crystal, theory, remark, formation energy [eV/atom]
amorphous Si53Sr41Mo6 oxynitride with 14% N, ML-r²SCAN+rVV10, a learned potential made the glass, -2.87
glassy Si0.73Al0.27O1.6N0.18, ML-r²SCAN+rVV10, a learned potential made the glass, -2.77
glassy Si0.48B0.3Ca0.22O1.33N0.2, ML-r²SCAN+rVV10, a learned potential made the glass, -2.69
glassy Al2O3-ZrO2-Ta2O5 (molar ratio 36.4:57.1:6.4), ML-r²SCAN+rVV10, a learned potential made the glass, -3.39